* Pb2CrAuSe2S3 (Cmce): ML-r²SCAN+rVV10 vibrational free energy (600 K) -191 meV/atom